Sr₂GaSn₂ [No. 12] by ML-DFT-r2SCAN → DOS at E_F with SOC 0.24 per eV per atom
Sr3NbP3O [Pnma] by ML-DFT-r2SCAN → estimated direct gap E_g^dir 1.6 eV
XeIF₇(001)/Cu₂ZnSnS₄(100) interface by ML-r²SCAN+rVV10 → smallest cross-interface atomic separation 2.1 Å
CsK₃Tl₂F₆ [No. 12] by ML-r²SCAN+rVV10 shifted to the HSE06 gap → estimated absorption edge offset above E_g 0.11 eV
Ba₈V₃Mg₂ [No. 12] by ML-DFT-r2SCAN → SOC-corrected cohesive energy 2.5 eV per atom
TlCe3GeS7 [P63], at 300 K by ML-DFT-r2SCAN → median lifetime of heat-carrying phonons 14 ps
GaSb₄ [No. 139] by ML-DFT-r2SCAN → maximum Drude plasma frequency 8.1 eV
Sm6Fe2Ga [Immm] by ML-DFT-r2SCAN → elastic stiffness constant C44 23 GPa
Mg₂Au₄GaIn [No. 166] by ML-DFT-r2SCAN → dip reflectance 78 %
RhAgZn₄ [No. 12] by ML-DFT-r2SCAN → maximum Drude plasma frequency 7.3 eV
Ba₃Bi₂O₆ [No. 139] by ML-r²SCAN shifted to the HSE06 gap → refractive index n (λ → ∞) 2.3
Ge/Ge0.96875Sn0.03125 on Zn0.5Mg0.5S(001) by ML-HSE06 + spin-orbit coupling → estimated bandgap of Ge 0.6 eV
CrZrTaO₆ [No. 102] by ML-r²SCAN+U and HSE06 → largest longitudinal piezoelectric charge coefficient 1 pC/N
TbHf₈Zr₁₀AgPt₄ [No. 26] by ML-DFT-r2SCAN → ε_2^inter(0.75 eV) 51
Zr₂Cu₁₂Bi₇ [No. 63] by ML-DFT-r2SCAN → maximum Drude plasma frequency 3.5 eV
MgCr₆S₈ [No. 148] by ML-DFT-r2SCAN → d ln M/d ln V 0.5